Predictions of a model fitted to DFT for real and hypothetical materials (not first-principles results)

[ML-r2SCAN] TaCu2 (Immm), (013) surface: work function = 4.54 eV
[ML-r²SCANh] Ba12Ta7Zn4SbO36 (P-3m1) (remark: without LO-TO splitting): highest zone-center phonon frequency = 837 cm-1
[ML-r2SCAN] largely disordered Al3Cu–a-HfSiO4 interface, with 2 O/nm² at the interface (remark: a learned potential made the glass): unrelaxed work of separation = 1.63 J/m²
[ML-r2SCAN] Mg3ZnSi4Rh4 (No. 129): estimated band gap = 0.00 eV
[ML-r2SCAN] Ca2(BO3)Cl (No. 14): bulk modulus = 71 GPa
[ML-HSE06] K2Sc2Se5S4 (P63mc), (10-10) surface, from the bulk band edges: ionization energy = 5.03 eV
[ML-r2SCAN] Ta5Zn10In3Fe2O30(2-1-13) surface (No. 146): surface energy = 1.24 J/m2
[ML-r²SCAN+rVV10] amorphous (B2O3)0.472(SiO2)0.4(Y2O3)0.128 (remark: a learned potential made the glass): formation energy = -2.87 eV/atom
[ML-r2SCAN] amorphous Si68N32 (at.%, density 2.442 g/cm³) (remark: a learned potential made the glass): static dielectric constant = 13.2
[ML-r2SCAN] c-BN(001) contacted by Hf4CuSi4: interface energy = 3.02 J/m²
[ML-r²SCAN+rVV10] Mo-terminated molybdenum diboride (0001) (rhombohedral molybdenum diboride type)–CuZn(110) interface (remark: this method failed a lab check): work of separation = 3.98 J/m²
[ML-r²SCAN+U] GdCo(AsO4)(OH) (No. 19): shear modulus = 52 GPa